Surrogate-model predictions

ML-HSE06 gives the complex formed by C replacing Al and Si replacing O in alpha-aluminium oxide (#167) (remark: shallow levels aren't counted) an E(+3/+1) - E_VBM of 3.08 eV. ML-predicted HSE06 predicts that the complex formed by C replacing Ga and a N interstitial defect in β-gallia (remark: shallow levels aren't counted) has an E(+1/0) - E_VBM of 2.14 eV.